Surrogate-model predictions

θ-Al2O3, Fe_{i} diffusion, net charge 0 | surrogate r²SCAN | migration barrier: 0.17 eV